Properties predicted by machine learning for possibly hypothetical materials (not first-principles results):

At the ML-r²SCAN+rVV10 level, amorphous Ga33Sn26Ge22W19 oxide (remark: a learned potential made the glass) shows a modulus of elasticity of 76 GPa. According to ML-r²SCAN+rVV10, (SiO2)0.54(B2O3)0.234(Al2O3)0.226 glass (remark: a learned potential made the glass) has a modulus of elasticity of 62 GPa. According to ML-r²SCAN+rVV10, amorphous Y29Se53Te18 (remark: a learned potential made the glass) has a modulus of elasticity of 37 GPa. At the ML-DFT-r2SCAN level, non-crystalline Mo89W11 (remark: a learned potential made the glass; the modulus is about 15% above a fully relaxed glass's) shows a modulus of elasticity of 176 GPa. According to ML-r²SCAN+rVV10, (SiO2)0.705(CaO)0.242(Y2O3)0.053 glass (remark: a learned potential made the glass) has a modulus of elasticity of 72 GPa. At the ML-r²SCAN+rVV10 level, (SiO2)0.66(HfO2)0.25(ZrO2)0.06(GeO2)0.03 glass (remark: a learned potential made the glass) shows a modulus of elasticity of 73 GPa. At the ML-r²SCAN+rVV10 level, Al8C80N12 glass (ρ = 2.926 g/cm³) (remark: a learned potential made the glass) shows a modulus of elasticity of 492 GPa. At the ML-r²SCAN+rVV10 level, (SiO2)0.76(TiO2)0.24 glass (remark: a learned potential made the glass) shows a modulus of elasticity of 63 GPa. At the ML-r²SCAN+rVV10 level, Hf7Ge10As57Se26 glass (remark: a learned potential made the glass) shows a modulus of elasticity of 28 GPa. According to ML-r²SCAN+rVV10, amorphous W75B25 oxide (remark: a learned potential made the glass) has a modulus of elasticity of 37 GPa. According to ML-r²SCAN+rVV10, (TeO2)0.67(TiO2)0.205(Nb2O5)0.081(SiO2)0.043 glass (remark: a learned potential made the glass) has a modulus of elasticity of 57 GPa. At the ML-r²SCAN+rVV10 level, Hf0.74La0.26O1.117N0.502 glass (remark: a learned potential made the glass) shows a modulus of elasticity of 128 GPa. According to ML-r²SCAN+rVV10, In17Sb6Te77 glass (remark: a learned potential made the glass) has a modulus of elasticity of 22 GPa. At the ML-r²SCAN+rVV10 level, amorphous Hf48Lu31N21 oxide (remark: a learned potential made the glass) shows a modulus of elasticity of 126 GPa. According to ML-r²SCAN+rVV10, As33B25Se42 glass (remark: a learned potential made the glass) has a modulus of elasticity of 24 GPa. At the ML-r²SCAN+rVV10 level, (Ga2O3)0.429(GeO2)0.571 glass (remark: a learned potential made the glass) shows a modulus of elasticity of 89 GPa. At the ML-DFT-r2SCAN level, non-crystalline Co91W9 (remark: a learned potential made the glass; the modulus is about 15% above a fully relaxed glass's) shows a modulus of elasticity of 171 GPa. According to ML-DFT-r2SCAN, non-crystalline Fe60Zr20Ca20 (at.%) (remark: a learned potential made the glass; the modulus is about 15% above a fully relaxed glass's) has a modulus of elasticity of 60 GPa. At the ML-r²SCAN+rVV10 level, Hf58H42 glass (ρ = 1.916 g/cm³) (remark: a learned potential made the glass) shows a modulus of elasticity of 108 GPa. According to ML-r²SCAN+rVV10, amorphous C54Si19W16H11 at 2.996 g/cm³ (remark: a learned potential made the glass) has a modulus of elasticity of 360 GPa. According to ML-r²SCAN+rVV10, amorphous Zr54Si25La13Hf8 oxide (remark: a learned potential made the glass) has a modulus of elasticity of 109 GPa. According to ML-r²SCAN+rVV10, TeO0.38N1.08 glass (remark: a learned potential made the glass) has a modulus of elasticity of 36 GPa. According to ML-r²SCAN+rVV10, (La2O3)0.298(Ta2O5)0.218(HfO2)0.387(Y2O3)0.097 glass (remark: a learned potential made the glass) has a modulus of elasticity of 100 GPa. At the ML-r²SCAN+rVV10 level, amorphous Zr60Se40 oxide (remark: a learned potential made the glass) shows a modulus of elasticity of 77 GPa. According to ML-DFT-r2SCAN, amorphous Zr72W28 (remark: a learned potential made the glass; the modulus is about 15% above a fully relaxed glass's) has a modulus of elasticity of 80 GPa. According to ML-r²SCAN+rVV10, amorphous Bi63Al21Ta16 oxide (remark: a learned potential made the glass) has a modulus of elasticity of 60 GPa. According to ML-r²SCAN+rVV10, Si0.96Ca0.04O0.388N1.048 glass (remark: a learned potential made the glass) has a modulus of elasticity of 202 GPa. At the ML-r²SCAN+rVV10 level, (HfO2)0.73(SiO2)0.27 glass (remark: a learned potential made the glass) shows a modulus of elasticity of 121 GPa. At the ML-r²SCAN+rVV10 level, Sb23Te59Se18 glass (remark: a learned potential made the glass) shows a modulus of elasticity of 20 GPa. According to ML-DFT-r2SCAN, amorphous Ba85Ti10Mg5 (remark: a learned potential made the glass; the modulus is about 15% above a fully relaxed glass's) has a modulus of elasticity of 16 GPa. At the ML-DFT-r2SCAN level, Zr57B32Te11 glass (remark: a learned potential made the glass; the modulus is about 15% above a fully relaxed glass's) shows a modulus of elasticity of 112 GPa. At the ML-r²SCAN+rVV10 level, (WO3)0.7(TiO2)0.15(GeO2)0.15 glass (remark: a learned potential made the glass) shows a modulus of elasticity of 42 GPa.